ML estimates for known or invented materials (not simulated directly):

[ML-r²SCAN+rVV10] Im-3m Li(110) on Pm-3m YB6(110), fit 3 (remark: this method failed a lab check): work of separation = 2.68 J/m²